Within an ML model of a learned potential, melt-quenched amorphous Ta2O5-SiO2 (molar ratio 39.9:60.1) is found to have a density (d) of 4.80 g/cm3.
amorphous Ta46Ti40La14 oxide was studied in an ML model of a learned potential, where its density (d) equals 5.93 g/cm3.